ML estimates for materials that may not exist

GdSbO4 (space group P2_1/c) by ML-r2SCAN (remark: without LO-TO splitting) → highest-frequency Γ mode without LO–TO splitting 773 cm⁻¹
SrCaCuO3 (space group C2/m) by ML-r2SCAN (remark: without LO-TO splitting) → highest-frequency Γ mode without LO–TO splitting 575 cm⁻¹
U3Cr4Rh4WO24 (space group P4_2nm) by ML-PBEsol+U (remark: without LO-TO splitting) → highest-frequency Γ mode without LO–TO splitting 785 cm⁻¹
Na3Ca2WO6 (space group C2/m) by ML-r2SCAN+U (remark: without LO-TO splitting) → highest-frequency Γ mode without LO–TO splitting 667 cm⁻¹
InPO4 (space group P2/c) by ML-r2SCAN (remark: without LO-TO splitting) → highest-frequency Γ mode without LO–TO splitting 1139 cm⁻¹
Ag8Ga7MoTe4S12 (space group P1) by ML-r2SCANh (remark: without LO-TO splitting) → highest-frequency Γ mode without LO–TO splitting 364 cm⁻¹
MoO3 (space group P-1) by ML-r2SCAN (remark: without LO-TO splitting) → highest-frequency Γ mode without LO–TO splitting 1032 cm⁻¹
Na5TaO5 (space group C2/c) by ML-r2SCAN (remark: without LO-TO splitting) → highest-frequency Γ mode without LO–TO splitting 773 cm⁻¹